Neural-network predictions for possibly hypothetical materials (not first-principles results).

1. RbCu2PS4 (space group C222): ML-hybrid DFT (HSE06) predicted Eg 2.8 eV
2. Cu3SeO2 (space group Cc), As atom occupying a Se lattice site (As_Se): ML-hybrid DFT (HSE06) (remark: further charges may be stable) transition level ε(0/-1) measured from the VBM 0.6 eV
3. amorphous Mo50Mg21Al16Si13 (at.%, 2.934 g/cc): ML-r2SCAN+rVV10 (remark: a learned potential made the glass) formation energy relative to the pure elements 0.3 eV per atom
4. amorphous Si0.83Mg0.17O1.7N0.09: ML-r2SCAN+rVV10 (remark: a learned potential made the glass) formation energy relative to the pure elements -2.8 eV per atom
5. MoVPt2 (space group Cmmm): ML-DFT (r2SCAN) bare plasma frequency ωpl 4.9 eV
6. Pnma SrSnO3(010) on Pbam Bi2Al4O9(001), fit 3: ML-r2SCAN+rVV10 with HSE06 band edges valence band offset (SrSnO3 relative to Bi2Al4O9) -0.3 eV
7. ZnO (10-10)–Mo2C interface: ML-DFT (r2SCAN) interface energy per unit area 1.7 J m⁻²
8. CdZnBe2O4 (space group Pc): ML-DFT (r2SCAN) ΔHf -2.1 eV per atom
9. W2Se3S (space group P-6m2), neutral S vacancy (V_S), S-rich: ML-r2SCAN+rVV10 formation energy E_f 3.7 eV
10. double-layer WAg2Te4: ML-r2SCAN+rVV10 (remark: this method failed a lab check) energy per unit area required to separate the layers 0.32 J m⁻²
11. Ti2Cr6CdN4 (space group P2/m): ML-DFT (r2SCAN) bulk modulus 154 GPa
12. AcInPb (space group F-43m): ML-DFT (r2SCAN) effective mass of a hole (m*h) 0.25 m_e
13. LaYBi4Ir4 (space group Pmn21): ML-DFT (r2SCAN) ΔHf -0.4 eV per atom
14. technetium in nickel at 600 K: ML-DFT (r2SCAN) free energy of solute segregation to grain boundaries -0.2 eV
15. Gd2MgPuO6 (space group P2_1/c): ML-hybrid DFT (HSE06) ε∞ 4.2
16. ω-Hf, dilute Mo solute: ML-DFT (r2SCAN) dissolution energy from the elemental solute 1.0 eV